Within ML-HSE06 + SOC, the Al0.5Ga0.5As0.3125P0.6875/Hg0.5Zn0.5S0.625Se0.375 interface, (001) orientation, at the in-plane lattice constant of GaP (remark: this method failed a lab check) is found to have a hole barrier from the first layer into the second of 0.14 eV.
ZnSe/Al0.9375Ga0.0625As0.75Sb0.25 on GaAs(001) was studied in ML-HSE06 + SOC (remark: this method failed a lab check), where its hole barrier from the first layer into the second equals -1.00 eV.
the CdSe/In0.75Al0.25As interface, (001) orientation, at the in-plane lattice constant of InAs was studied in ML-HSE06 + SOC (remark: this method failed a lab check), where its hole barrier from the first layer into the second equals -0.74 eV.
ZnS0.25Se0.25Te0.5/Hg0.3125Mg0.6875S0.875Te0.125 on MgS0.5Se0.5(001) was studied in ML-HSE06 + SOC (remark: this method failed a lab check), where its hole barrier from the first layer into the second equals 0.82 eV.
Within ML-HSE06 + SOC, InAs0.125P0.875/CdS0.9375Te0.0625 on InP(001) (remark: this method failed a lab check) is found to have a hole barrier from the first layer into the second of 0.66 eV.
Within ML-HSE06 + SOC, the In0.5Al0.5As/GaSb interface, (001) orientation, at the in-plane lattice constant of GaSb (remark: this method failed a lab check) is found to have a hole barrier from the first layer into the second of -0.70 eV.
Within ML-HSE06 + SOC, the Ge/Al0.25Ga0.75P0.5Sb0.5 interface, (001) orientation, at the in-plane lattice constant of GaAs (remark: this method failed a lab check) is found to have a hole barrier from the first layer into the second of 0.31 eV.
the In0.1875Al0.0625Ga0.75As/In0.125Ga0.875As interface, (110) orientation, at the in-plane lattice constant of GaAs was studied in ML-HSE06 + SOC (remark: this method failed a lab check), where its hole barrier from the first layer into the second equals 0.00 eV.
Within ML-HSE06 + SOC, the Cd0.5Mg0.5Se/In0.75Ga0.25As interface, (001) orientation, at the in-plane lattice constant of InP (remark: this method failed a lab check) is found to have a hole barrier from the first layer into the second of -1.27 eV.
Within ML-HSE06 + SOC, the Zn0.6875Cd0.3125Se/Zn0.5625Mg0.4375Se0.75Te0.25 interface, (110) orientation, at the in-plane lattice constant of GaAs (remark: this method failed a lab check) is found to have a hole barrier from the first layer into the second of -0.15 eV.
the AlAs/In0.375Al0.625As0.125P0.875 interface, (110) orientation, at the in-plane lattice constant of Ge was studied in ML-HSE06 + SOC (remark: this method failed a lab check), where its hole barrier from the first layer into the second equals 0.19 eV.
the AlN/AlAs interface, (001) orientation, at the in-plane lattice constant of In0.5Al0.5As was studied in ML-HSE06 + SOC (remark: this method failed a lab check), where its hole barrier from the first layer into the second equals -1.03 eV.